ML-DFT (r2SCAN) gives ordered Y$_{3}$Al$_{0.5}$In$_{0.5}$ (space group Pmn2$_{1}$) a bulk modulus B$_{0}$ of 49 GPa.
ML-r²SCAN+rVV10 gives trigonal Li2Tl4SnHgTe6S2 (space group P-3m1, No. 164) a bulk modulus B$_{0}$ of 34 GPa.
ML-DFT (r2SCAN) predicts that CN (space group Pnnm) has a bulk modulus B$_{0}$ of 329 GPa.
ML-r²SCAN+rVV10 gives C$_{7}$H$_{8}$Cl$_{3}$N$_{4}$ORe (space group P-1) a bulk modulus B$_{0}$ of 16 GPa.
ML-r²SCAN+rVV10 gives K3GeTe3 (space group P213) a bulk modulus B$_{0}$ of 16 GPa.
ML-r²SCAN+rVV10 gives BaGa$_{2}$Se$_{2}$S$_{2}$ (space group Cccm) a bulk modulus B$_{0}$ of 35 GPa.
ML-DFT (r2SCAN) predicts that La$_{9}$Al$_{4}$In$_{3}$Sn$_{6}$Ir$_{2}$Rh$_{3}$ (space group P3m1) has a bulk modulus B$_{0}$ of 77 GPa.
ML-r²SCAN+U gives Cd21Cu6TcO28 (space group I4/mmm) a bulk modulus B$_{0}$ of 140 GPa.
ML-DFT-PBEsol gives TaAlSi (space group Cmcm) a bulk modulus B$_{0}$ of 168 GPa.
ML-r²SCAN+rVV10 gives RbK3Na2I6 (space group C2/m) a bulk modulus B$_{0}$ of 14 GPa.
ML-DFT (r2SCAN) gives Th$_{4}$AlCr$_{4}$Si$_{3}$Ni$_{18}$ (space group I-4m2) a bulk modulus B$_{0}$ of 161 GPa.
ML-DFT (r2SCAN) gives Ta2As3P (space group I4/mmm) a bulk modulus B$_{0}$ of 157 GPa.
ML-DFT (r2SCAN) gives Ba2SeI2 (space group P-3m1) a bulk modulus B$_{0}$ of 15 GPa.
ML-DFT (r2SCAN) gives ordered CaHf$_{0.5}$Zr$_{0.5}$N$_{2}$ (space group I-4m2) a bulk modulus B$_{0}$ of 179 GPa.
ML-r²SCAN+rVV10 gives Sr$_{3}$Au$_{3}$Bi$_{4}$ (space group P2/c) a bulk modulus B$_{0}$ of 51 GPa.
ML-DFT (r2SCAN) gives ordered Rb$_{0.5}$Li$_{0.5}$LaO$_{2}$ (space group Cmcm) a bulk modulus B$_{0}$ of 73 GPa.
ML-r²SCAN+rVV10 predicts that CdNi$_{3}$Se$_{4}$ (space group I-42m) has a bulk modulus B$_{0}$ of 75 GPa.
ML-r²SCAN+U predicts that MnO(AsO$_{4}$) (space group Pnma) has a bulk modulus B$_{0}$ of 68 GPa.
ML-DFT (r2SCAN) predicts that BaAl$_{2}$Se$_{6}$ (space group Cmce) has a bulk modulus B$_{0}$ of 28 GPa.
ML-DFT (r2SCAN) predicts that ordered Sr$_{0.5}$Ca$_{0.5}$CoSi$_{0.5}$Sn$_{0.5}$ (space group P-6m2) has a bulk modulus B$_{0}$ of 55 GPa.
ML-DFT (r2SCAN) predicts that BeHfSb2 (space group I-42d) has a bulk modulus B$_{0}$ of 59 GPa.
ML-DFT (r2SCAN) predicts that Sr4Al9Zn3Ni8 (space group P6/mmm) has a bulk modulus B$_{0}$ of 84 GPa.
ML-r²SCAN+U gives LiFeF$_{4}$ (space group I4$_{1}$md) a bulk modulus B$_{0}$ of 74 GPa.
ML-DFT (r2SCAN) gives Ca$_{7}$Ni$_{3}$ (space group P6$_{3}$mc) a bulk modulus B$_{0}$ of 28 GPa.